Rough figures, taken from calculations and perturbed at random

- Si (Fd-3m, no. 227), interstitial Cr diffusion, diamond-cubic, +1 charge state, unpaired electrons: 5: approximate HSE06 hybrid DFT E$_{mig}$ for 3D diffusion 0.67 eV
- monoclinic ZrO$_2$, La-on-Zr substitution paired with a Sc-on-Zr substitution: approximate HSE06 hybrid DFT (remark: the host may rearrange around La_Zr–Sc_Zr(0)) association energy for neutral defects (energy released on pairing) 1.31 eV
- HfZrO$_4$ (Pc, no. 7), Al-on-Hf substitution paired with a N-on-O substitution, ordered arrangement of the alloy atoms: approximate HSE06 hybrid DFT (remark: Al_Hf–N_O(+4) has rearranged away from the named sites; the host may rearrange around N_O(+5); N_O(+5) may not be converged) association energy for Al$_{\mathrm{Hf}}^{-1}$ + N$_{\mathrm{O}}^{+5}$ ⇌ (Al$_{\mathrm{Hf}}$–N$_{\mathrm{O}}$)$^{+4}$ (energy released on pairing) 2.98 eV
- cubic Y2O3 (Ia-3), F on O's site next to F on O's site: approximate HSE06 hybrid DFT association energy for neutral defects (energy released on pairing) 0.7 eV
- β-Ga$_2$O$_3$, Sn-on-Ga substitution paired with the H interstitial: approximate HSE06 hybrid DFT association energy for Sn$_{\mathrm{Ga}}^{+1}$ + H$_{\mathrm{i}}^{+1}$ + 2 e⁻ ⇌ (Sn$_{\mathrm{Ga}}$–H$_{\mathrm{i}}$)$^{0}$ (energy released on pairing) -0.24 eV
- alpha-Al$_2$O$_3$, La-on-Al substitution paired with a Zn-on-Al substitution: approximate HSE06 hybrid DFT association energy for La$_{\mathrm{Al}}^{+1}$ + Zn$_{\mathrm{Al}}^{0}$ ⇌ (La$_{\mathrm{Al}}$–Zn$_{\mathrm{Al}}$)$^{+1}$ (energy released on pairing) 0.85 eV
- C (Fd-3m), S on C's site next to interstitial C: approximate HSE06 hybrid DFT (remark: the host may rearrange around S_C–C_i(0); the host may rearrange around S_C–C_i(-1)) (-1/0) acceptor level above the valence band 4.45 eV
- monoclinic HfO$_2$ (P2$_1$/c, no. 14), Al-on-Hf substitution paired with a Si-on-Hf substitution: approximate HSE06 hybrid DFT (remark: the host may rearrange around Al_Hf–Si_Hf(+1); the host may rearrange around Al_Hf–Si_Hf(+2)) (+1/+2) double donor level above the valence band 0.72 eV
- InGaZnO4 (P2/m), F on O's site next to N on O's site, an ordered alloy: approximate HSE06 hybrid DFT (remark: F_O–N_O(+4) may not be converged) (+3/+4) transition level above the valence band -0.3 eV
- hexagonal La$_2$O$_3$ (P-3m1, no. 164), Y-on-La substitution paired with a Zr-on-La substitution: approximate HSE06 hybrid DFT (-1/+1) transition level below the conduction band 0.27 eV
- 2H-MoS$_2$ (P6$_3$/mmc, no. 194), Cl-on-S substitution paired with a F-on-S substitution: approximate HSE06 hybrid DFT association energy for Cl$_{\mathrm{S}}^{+1}$ + F$_{\mathrm{S}}^{0}$ ⇌ (Cl$_{\mathrm{S}}$–F$_{\mathrm{S}}$)$^{+1}$ (energy released on pairing) -0.39 eV
- AlN (P6$_3$mc, no. 186), vacancy-mediated Mg diffusion on the Al sublattice, wurtzite, -4 charge state: approximate r2SCAN meta-GGA (remark: The guest and the vacancy have formal charges of one sign, so they may repel, and be kept together only by the definition) migration energy barrier E$_m$ parallel to the (0 0 1) plane 2.65 eV
- wurtzite GaN (P6$_3$mc, no. 186), native N interstitial paired with a native N interstitial: approximate HSE06 hybrid DFT association energy for neutral defects (energy released on pairing) 1.98 eV
- HfSiO$_4$ (I4$_1$/amd, no. 141), interstitial vanadium diffusion, zircon-type, +2 charge state, unpaired electrons: 3: approximate r2SCAN meta-GGA migration barrier E$_m$ in the [0 0 1] direction 1.02 eV
- 4H-SiC (P63mc), C on Si's site next to interstitial N: approximate HSE06 hybrid DFT (remark: C_Si–N_i(0) can rearrange into a lower defect; C_Si–N_i can rearrange into a lower defect; N_i can rearrange into a lower defect) association energy for neutral defects (energy released on pairing) 1.76 eV
- h-BN, Al-on-B substitution paired with N on the B site: approximate HSE06 hybrid DFT (remark: N_B(+2) may not be converged) association energy for Fermi level at the valence band maximum (energy released on pairing) 1.06 eV
- alpha-quartz SiO2 (P3221), Zr on Si's site next to a vacancy of Si: approximate HSE06 hybrid DFT (remark: Zr_Si–v_Si(-4) can rearrange into a lower defect; Zr_Si–v_Si(-4) has rearranged away from the named sites; Zr_Si–v_Si(-4) may not be converged; Zr_Si–v_Si can rearrange into a lower defect; v_Si(-4) may not be converged) association energy for Zr$_{\mathrm{Si}}^{0}$ + V$_{\mathrm{Si}}^{-4}$ ⇌ (Zr$_{\mathrm{Si}}$–V$_{\mathrm{Si}}$)$^{-4}$ (energy released on pairing) 1.76 eV
- cubic Sc$_2$O$_3$ (Ia-3, no. 206), Al-on-Sc substitution paired with a missing O atom: approximate HSE06 hybrid DFT association energy for Al$_{\mathrm{Sc}}^{0}$ + V$_{\mathrm{O}}^{+2}$ ⇌ (Al$_{\mathrm{Sc}}$–V$_{\mathrm{O}}$)$^{+2}$ (energy released on pairing) 0.47 eV
- GeO$_2$ (P4$_2$/mnm, no. 136), interstitial Mo diffusion, rutile, +5 charge state, unpaired electrons: 1: approximate HSE06 hybrid DFT (remark: r2SCAN's barrier changed by +0.49 eV from the smaller supercell to the larger, so it may not be converged in the cell's size) migration barrier E$_m$ in the [0 1 0] direction 2.87 eV
- wurtzite ZnO, Cl-on-O substitution paired with a missing Zn atom: approximate HSE06 hybrid DFT association energy for Cl$_{\mathrm{O}}^{+1}$ + V$_{\mathrm{Zn}}^{-2}$ ⇌ (Cl$_{\mathrm{O}}$–V$_{\mathrm{Zn}}$)$^{-1}$ (energy released on pairing) 2.03 eV
- ZrSiO4 (I41/amd), Ge migration by the interstitial mechanism, zircon-type, charge 0: approximate HSE06 hybrid DFT migration barrier E$_m$ in the [0 0 1] direction 0.01 eV